Estimates from a network trained on simulations (not simulated directly).

1. amorphous SiAlTaO<sub>x</sub>N<sub>y</sub> (Si:Al:Ta = 45:41:14, O:N = 67:33): ML-r²SCAN+rVV10 (remark: a learned potential made the glass) density 3.96 g/cm³
2. amorphous Ti34As53Nb13: ML-r²SCAN+rVV10 (remark: a learned potential made the glass) Young's modulus 97 GPa
3. junction between In<sub>0.4375</sub>Ga<sub>0.5625</sub>As<sub>0.0625</sub>P<sub>0.9375</sub> and AlAs<sub>0.375</sub>P<sub>0.625</sub> on Zn<sub>0.6875</sub>Cd<sub>0.3125</sub>S(001): ML-HSE06 with spin–orbit coupling (remark: this method failed a lab check) electron barrier from the first layer into the second -0.37 eV
4. Au on AlN(0001): ML-r²SCAN with HSE06 band edges (remark: this method failed a lab check) electron barrier 2.50 eV